Properties predicted by machine learning for materials that may not exist:

Task: estimate the ML-r2SCAN result for orthorhombic AgPtInSb (space group Pmn21).
Answer: B_0 97 GPa

Q: What does an ML model of an optimally tuned hybrid with spin-orbit coupling give for monoclinic Ba3In2Te5Cl2 (space group C2/c)?
A: The predicted bandgap energy is 2.75 eV.

Task: estimate the ML-r2SCAN result for the (10-17) surface of rhombohedral Th9Ni2SbN6 (space group R3).
Answer: work function Φ 2.78 eV

Q: What does ML-r2SCAN+rVV10 with HSE06 band edges give for ScSe (100) deposited on Bi2OS2 (001) (remark: this method failed a lab check)?
A: The E_c − E_F at the interface is -0.65 eV.

Task: estimate the ML-r2SCAN result for CaAl2HfO6 (space group C2/c).
Answer: hole mass 2.71 m0

Q: What does an ML model of the study of adsorption in HSE06 (starting from r2SCAN's structures) give for the (11-20) surface of rhombohedral Y2ZrTi7N9 (space group R3m)?
A: The energy of hydrogen adsorption with the Heyd–Scuseria–Ernzerhof (HSE06) functional is -1.02 eV.

Q: What does ML-PBEsol give for monoclinic SrNi3GeC (space group C2/m)?
A: The B_0 is 113 GPa.

Q: What does ML-r2SCAN give for trigonal YMgCu2Ga2 (space group P-3m1)?
A: The formation enthalpy is -0.42 eV atom⁻¹.

Task: estimate the ML-r2SCAN result for SrAuZn2In (space group I4mm).
Answer: formation enthalpy -0.45 eV atom⁻¹

Task: estimate the ML-r2SCAN result for trigonal Si8Ge4As4Pt2W (space group P-3m1).
Answer: formation enthalpy -0.12 eV atom⁻¹

Q: What does ML-r2SCAN give for triclinic LaGdTa3Te3O12 (space group P-1)?
A: The predicted bandgap energy is 0.03 eV.

Q: What does ML-RPBE give for the (100) surface of tetragonal MgAl2Se4 (space group I-4)?
A: The C adsorption energy (RPBE) is 4.26 eV.

Q: What does ML-r2SCAN give for a dilute Ca solute in Ta (space group Im-3m)?
A: The heat of solution with respect to the pure elemental solute is 3.01 eV.

Q: What does ML-r2SCAN with HSE06 band edges give for N replacing O in monoclinic Cd36GeSe28O10 (space group Pc) (remark: further charges may be stable)?
A: The acceptor ionization energy (0/1−) is 0.56 eV.

Q: What does ML-r2SCAN+rVV10 give for the (10-1) surface of monoclinic PtRhTe4 (space group P2/m)?
A: The work function Φ is 5.04 eV.

Q: What does ML-r2SCAN with hybrid band edges give for GaN covered by a-In0.9Ta0.1O1.6 (remark: a learned potential made the glass; this method failed a lab check)?
A: The conduction band offset (insulator relative to the semiconductor) is -1.25 eV.

Q: What does ML-r2SCAN give for orthorhombic Ca3Mg3Ti2O10 (space group Ama2) (at 300 K)?
A: The isotopically pure κ_ph is 3.7 W m⁻¹ K⁻¹.

Task: estimate the ML-r2SCAN result for GaLa on amorphous ZrO2 (remark: a learned potential made the glass).
Answer: unrelaxed W_ad 3.25 J/m2

Task: estimate the ML-r2SCAN+rVV10 result for the (010) surface of CaSn2S5 (space group Pccn) (from the bulk band edges).
Answer: E_vac − E_VBM 6.51 eV

Q: What does ML-r2SCAN+rVV10 give for amorphous Hf0.51Y0.49OxNy (N/(N+O) = 0.15) (remark: a learned potential made the glass)?
A: The energy of formation from the elements is -3.47 eV atom⁻¹.

Task: estimate the ML-r2SCAN result for the (10-10) surface of trigonal BaZn3Se4 (space group P3121).
Answer: r²SCAN adsorption energy of NH3 -0.96 eV

Q: What does ML-r2SCAN+rVV10 give for amorphous Zr0.78Al0.15Hf0.07O1.925 (remark: a learned potential made the glass)?
A: The mass per unit volume is 5.55 g cm⁻³.

Q: What does ML-r2SCAN+rVV10 with HSE06 band edges give for Fe (110) deposited on B-type pentoxide-structured Ta2O5 (111)?
A: The E_c − E_F at the interface is 0.91 eV.

Task: estimate the ML-r2SCAN result for amorphous W75B25 (remark: a learned potential made the glass).
Answer: energy of formation from the elements 0.15 eV atom⁻¹